Provenance: each value below was estimated by a machine-learned model emulating the named method, and none was calculated or measured. Some random noise has been added.

For a single Cu interstitial added to a single Al3V defect in α-Ge (remark: all defects neutral), estimated HSE06 hybrid DFT gives the stepwise interstitial binding energy as 2.3 eV.
Our estimated r2SCAN meta-GGA estimate of the segregation energy (negative when the best interface site is more stable than a site inside the semiconductor) for an interstitial Ta atom at an interface site in the HfGe/Si(100) stack (remark: an idealized interface) is -3.3 eV.
For the vacancy-centred Te2V cluster in Si after capturing Fe at an interstitial site, we find the estimated HSE06 hybrid DFT interstitial detachment energy (cost of moving the added interstitial far from the cluster, all species neutral) to be 2.11 eV.
Applied to Cd_Ga-Mn_i in zincblende gallium(III) antimonide (No. 216), estimated HSE06 hybrid DFT gives the binding energy (positive if they attract) (between neutral defects) as 1.0 eV.
In the case of the Zn/Ge(100) interface with a single C atom replacing Ge (remark: an idealized interface), the interface segregation energy from estimated r2SCAN meta-GGA is about -0.4 eV.
For the V_Sc–Fe_i center in cubic scandia, the binding energy (positive if they attract) (between neutral defects) expected from estimated HSE06 hybrid DFT is about 8.1 eV.
The relaxed separation work obtained with estimated r2SCAN meta-GGA for Bi(0001) deposited over 12.7 atoms/nm² of S on N-terminated TaN(101̄2) (tungsten carbide structure) (remark: not checked against measurements) is 0.1 J m-2.
For a system consisting of the Lu/Si(100) interface with the Ge-on-Si substitution (remark: an idealized interface), the estimated r2SCAN meta-GGA segregation energy (energy change on moving the dopant from inside the semiconductor to its most stable interface site) is about -0.01 eV.
For a single Li interstitial in the interfacial region of Mo₃P/Si(111) (remark: an idealized interface), the interface segregation energy (lowest-energy interface site minus semiconductor bulk site) at the estimated r2SCAN meta-GGA level of theory is -0.57 eV.
This section concerns Ru on Ti's site next to interstitial Zr in anatase TiO2 (I41/amd), whose association energy for neutral pair from neutral constituents (energy cost of separating the pair) in estimated HSE06 hybrid DFT is about 3.9 eV.
